{"compound": "Mg3CdSe4", "space_group": "P-43m", "system": "Y on Cd's site", "method": "ML-HSE", "remark": "further charges may be stable", "trap level Et − Ev (+/0) [eV]": 3.03}
{"compound": "Ga₃AlP₄", "space_group": "P-43m, No. 215", "system": "gallium-site silicon", "method": "ML-DD-RSH-CAM", "remark": "further charges may be stable", "trap level Et − Ev (+/0) [eV]": 2.35}
{"compound": "Sc4SeS5", "space_group": "C2/m", "system": "F on Se's site", "method": "ML-HSE", "remark": "further charges may be stable", "trap level Et − Ev (+/0) [eV]": 0.92}
{"compound": "Rb₂PdF₆", "space_group": "Fm-3m, No. 225", "system": "hydrogen in an interstitial position", "method": "ML-r2SCAN with HSE06 band edges", "remark": "further charges may be stable", "trap level Et − Ev (+/0) [eV]": 2.32}
{"compound": "LaV₂O₆(IO₃)", "space_group": "Pbcm, No. 57", "system": "lanthanum-site zirconium", "method": "ML-r2SCAN with HSE06 band edges", "remark": "further charges may be stable", "trap level Et − Ev (+/0) [eV]": 2.90}
{"compound": "AlP", "space_group": "F-43m, No. 216", "system": "phosphorus-site oxygen", "method": "ML-HSE", "remark": "further charges may be stable", "trap level Et − Ev (+/0) [eV]": 1.45}
{"compound": "La₃AgO₆", "space_group": "P-1, No. 2", "system": "silver vacancy defect", "method": "ML-r2SCAN with HSE06 band edges", "remark": "further charges may be stable", "trap level Et − Ev (+/0) [eV]": 1.05}
{"compound": "CdSe", "space_group": "P6₃mc, No. 186", "system": "cadmium-site indium", "method": "ML-r2SCAN+rVV10 with HSE06 band edges", "remark": "further charges may be stable", "trap level Et − Ev (+/0) [eV]": 1.56}
{"compound": "Nd₄N₂S₃", "space_group": "C2/c, No. 15", "system": "sulfur vacancy defect", "method": "ML-DD-RSH-CAM", "remark": "further charges may be stable; 4f levels left out", "trap level Et − Ev (+/0) [eV]": 2.52}
{"compound": "RhHf7(P2O7)8", "space_group": "P1", "system": "P vacancy", "method": "ML-HSE", "remark": "further charges may be stable", "trap level Et − Ev (+/0) [eV]": 0.80}
{"compound": "PbO", "space_group": "P4/nmm, No. 129", "system": "lead-site lanthanum", "method": "ML-HSE", "remark": "further charges may be stable", "trap level Et − Ev (+/0) [eV]": 1.90}
{"compound": "NaUF6", "space_group": "Fm-3m", "system": "V on U's site", "method": "ML-r2SCAN with HSE06 band edges", "remark": "further charges may be stable", "trap level Et − Ev (+/0) [eV]": 1.55}
{"compound": "KBeP", "space_group": "P4/nmm, No. 129", "system": "phosphorus vacancy defect", "method": "ML-r2SCAN with HSE06 band edges", "remark": "further charges may be stable", "trap level Et − Ev (+/0) [eV]": 1.78}
{"compound": "NaSrB₅O₉", "space_group": "P2₁/c, No. 14", "system": "oxygen-site fluorine", "method": "ML-r2SCAN with HSE06 band edges", "remark": "further charges may be stable", "trap level Et − Ev (+/0) [eV]": 5.08}
{"compound": "Ba₂Zr₇O₁₆", "space_group": "R-3, No. 148", "system": "oxygen-site nitrogen", "method": "ML-HSE", "remark": "further charges may be stable", "trap level Et − Ev (+/0) [eV]": 1.80}
{"compound": "Hf₃GeO₈", "space_group": "I-42m, No. 121", "system": "hafnium vacancy defect", "method": "ML-r2SCAN with HSE06 band edges", "remark": "further charges may be stable", "trap level Et − Ev (+/0) [eV]": 1.45}
{"compound": "scheelite-type KIO₄", "system": "oxygen vacancy defect", "method": "ML-HSE", "remark": "further charges may be stable", "trap level Et − Ev (+/0) [eV]": 1.17}
{"compound": "RuSbTe", "space_group": "P21", "system": "Ta on Sb's site", "method": "ML-r2SCAN with HSE06 band edges", "remark": "further charges may be stable", "trap level Et − Ev (+/0) [eV]": 0.48}
{"compound": "AlGa₄Cu₅S₁₀", "space_group": "P-1, No. 2", "system": "sulfur-site selenium", "method": "ML-HSE", "remark": "further charges may be stable", "trap level Et − Ev (+/0) [eV]": 0.01}
{"compound": "SbBiO₃", "space_group": "P2₁/c, No. 14", "system": "interstitial bismuth", "method": "ML-r2SCAN+rVV10 with HSE06 band edges", "remark": "further charges may be stable", "trap level Et − Ev (+/0) [eV]": 2.40}
{"compound": "Zn₃InBO₆", "space_group": "R3m, No. 160", "system": "indium-site tin", "method": "ML-DD-RSH-CAM", "remark": "further charges may be stable", "trap level Et − Ev (+/0) [eV]": 4.76}
{"compound": "CsKBi₂Te₄", "space_group": "P2₁, No. 4", "system": "interstitial potassium", "method": "ML-HSE", "remark": "further charges may be stable", "trap level Et − Ev (+/0) [eV]": 1.28}
{"compound": "Bi2Al4O9", "space_group": "Pbam", "system": "Ca on Bi's site", "method": "ML-r2SCAN with HSE06 band edges", "remark": "further charges may be stable", "trap level Et − Ev (+/0) [eV]": 0.37}
{"compound": "CaGaSnH", "space_group": "P3m1, No. 156", "system": "tin vacancy defect", "method": "ML-DD-RSH-CAM", "remark": "further charges may be stable", "trap level Et − Ev (+/0) [eV]": 0.01}
{"compound": "Bi₂(SeO₃)₃", "space_group": "P2₁/c, No. 14", "system": "oxygen-site chlorine", "method": "ML-r2SCAN with HSE06 band edges", "remark": "further charges may be stable", "trap level Et − Ev (+/0) [eV]": 2.41}
{"compound": "ZnGa₂GeN₄", "space_group": "I-42m, No. 121", "system": "zinc-site aluminum", "method": "ML-HSE", "remark": "further charges may be stable", "trap level Et − Ev (+/0) [eV]": 3.02}
{"compound": "Na₂UO₂(P₂O₇)", "space_group": "Pna2₁, No. 33", "system": "sodium-site tungsten", "method": "ML-DD-RSH-CAM", "remark": "further charges may be stable", "trap level Et − Ev (+/0) [eV]": 5.09}
{"compound": "orthorhombic AgAlO₂", "system": "aluminum-site titanium", "method": "ML-DD-RSH-CAM", "remark": "further charges may be stable", "trap level Et − Ev (+/0) [eV]": 3.47}
{"compound": "stannite-type Cu₂CdGeTe₄", "system": "cadmium-site praseodymium", "method": "ML-HSE", "remark": "further charges may be stable; 4f levels left out", "trap level Et − Ev (+/0) [eV]": 0.67}
{"compound": "ZnP₂", "space_group": "P2₁/c, No. 14", "system": "phosphorus-site oxygen", "method": "ML-r2SCAN with HSE06 band edges", "remark": "further charges may be stable", "trap level Et − Ev (+/0) [eV]": 0.39}
{"compound": "LiSiSbO4", "space_group": "I-4", "system": "Si vacancy", "method": "ML-HSE", "remark": "further charges may be stable", "trap level Et − Ev (+/0) [eV]": 1.30}
{"compound": "BaLa₂ZnS₅", "space_group": "I4/mcm, No. 140", "system": "lanthanum-on-barium antisite", "method": "ML-HSE", "remark": "further charges may be stable", "trap level Et − Ev (+/0) [eV]": 2.33}